Surrogate-model predictions

When an orthorhombic Pd3Te2(010)/cubic PbTiO3(100) junction is calculated with ML-r2SCAN+rVV10 (remark: this method failed a lab check: work of separation), the work of separation is 1.02 J/m2.
When a tetragonal Cu2ZnSiTe4(001)/sodalite-type Ca4Al6O13(100) junction is calculated with ML-r2SCAN+rVV10, the work of separation is 0.56 J/m2.
When a tetragonal Ta2Se(001)/TiSi2(010) (Fddd) junction is calculated with ML-r2SCAN+rVV10, the work of separation is 0.58 J/m2.
We ran ML-r2SCAN+rVV10 on Im-3m W(110) on Fd-3m ZrW2(111) and found that its work of separation is 6.36 J/m2.
When an orthorhombic BaPdS2(110)/tetragonal CuAlSe2(101) junction is calculated with ML-r2SCAN+rVV10, the work of separation is 0.59 J/m2.
We ran ML-r2SCAN+rVV10 on an orthorhombic Cu2GeTe3(010)/tetragonal Sn(100) junction and found that its work of separation is 0.56 J/m2.
When Nb(110) in contact with Y2O3(110) (bixbyite type) is calculated with ML-r2SCAN+rVV10 (remark: this method failed a lab check: a work of adhesion's change between two substrates), the work of separation is 1.67 J/m2.
When Pnma YF3(010) on F-43m ScNiSb(110) is calculated with ML-r2SCAN+rVV10, the work of separation is 0.66 J/m2.
We ran ML-r2SCAN+rVV10 on TiAl(101) in contact with MgF2(100) (rutile type) (remark: this method failed a lab check: a work of adhesion's change between two substrates) and found that its work of separation is 0.5 J/m2.
We ran ML-r2SCAN+rVV10 on a L12 VIr3(111)/trigonal HfTe2(0001) junction and found that its work of separation is 1.09 J/m2.
When a marcasite-type NiSb2(101)/tetragonal Zr2Ni(110) junction is calculated with ML-r2SCAN+rVV10, the work of separation is 2.94 J/m2.
When P6/mmm LaCu2(10-11) on P4/nmm WO3(001) is calculated with ML-r2SCAN+rVV10 (remark: this method failed a lab check: work of separation), the work of separation is 1.97 J/m2.
We ran ML-r2SCAN+rVV10 on a monoclinic Pt5Se4(001)/tetragonal SnO2(100) junction (remark: this method failed a lab check: work of separation) and found that its work of separation is 0.64 J/m2.
When I-42m Cu2ZnGeSe4(001) on Fm-3m GeTe(110) is calculated with ML-r2SCAN+rVV10, the work of separation is 0.48 J/m2.
When P63/mmc Ru(10-10) on P63/mmc LiO(0001) is calculated with ML-r2SCAN+rVV10 (remark: this method failed a lab check: work of separation), the work of separation is 1.21 J/m2.
We ran ML-r2SCAN+rVV10 on a cubic Nb3Pt(111)/trigonal La2O2S(0001) junction (remark: this method failed a lab check: work of separation) and found that its work of separation is 2.65 J/m2.
We ran ML-r2SCAN+rVV10 on I-42d AgInS2(101) on I222 Ag2BaSnS4(100) and found that its work of separation is 0.64 J/m2.
We ran ML-r2SCAN+rVV10 on a tetragonal Zr2Ni(110)/tetragonal BaTe3(100) junction (remark: this method failed a lab check: work of separation) and found that its work of separation is 3.03 J/m2.
We ran ML-r2SCAN+rVV10 on a bcc W(100)/SnSe(010) (Cmcm) junction (remark: this method failed a lab check: work of separation) and found that its work of separation is 2.84 J/m2.
We ran ML-r2SCAN+rVV10 on a cubic Cu3Au(111)/hexagonal La10Si8O3(10-10) junction and found that its work of separation is 2.37 J/m2.
When an orthorhombic K2Se3(100)/cubic ZnS(110) junction is calculated with ML-r2SCAN+rVV10, the work of separation is 0.54 J/m2.
When P21/m Ta2Se3(10-1) on Fm-3m NaF(100) is calculated with ML-r2SCAN+rVV10 (remark: this method failed a lab check: work of separation), the work of separation is 0.27 J/m2.
When a C15 LuIr2(111)/hexagonal Tm(0001) junction is calculated with ML-r2SCAN+rVV10, the work of separation is 4.44 J/m2.
When a tetragonal ZrSiSe(001)/cubic Mo3Si(100) junction is calculated with ML-r2SCAN+rVV10, the work of separation is 1.73 J/m2.